ML-HSE06 + spin-orbit coupling gives the InxGa1−xSb (x = 0.25)–AlSb heterointerface (substrate: InAs0.8125P0.1875(001)) (remark: this method failed a lab check) an E_c(AlSb) - E_c(In0.25Ga0.75Sb) of 0.4 eV.
ML-HSE06 + spin-orbit coupling gives the In0.1875Al0.25Ga0.5625N–MgxZn1−xO (x = 0.25) heterointerface (substrate: GaN(0001)) (remark: this method failed a lab check) an E_c(Mg0.25Zn0.75O) - E_c(In0.1875Al0.25Ga0.5625N) of 0.2 eV.
ML-HSE06 + spin-orbit coupling predicts that In0.375Ga0.625As/In0.4375Ga0.5625As on InP(110) (remark: this method failed a lab check) has an E_c(In0.4375Ga0.5625As) - E_c(In0.375Ga0.625As) of 0.0 eV.
ML-HSE06 + spin-orbit coupling predicts that the In0.0625Ga0.9375As0.25P0.75–InxAl1−xAs (x = 0.625) heterointerface (substrate: ZnS0.25Te0.75(001)) (remark: this method failed a lab check) has an E_c(In0.625Al0.375As) - E_c(In0.0625Ga0.9375As0.25P0.75) of -0.1 eV.